Calculated results with some random noise added

Formula, Symmetry, Case, Method, Binding energy Eb (isolated defects minus complex) for F_O⁺ + Li_Ga⁺ ⇌ (F_O–Li_Ga)²⁺ [eV]
beta-gallium oxide, C2/m, nearest-neighbor Li_Ga–F_O pair, approximate HSE06, 0.24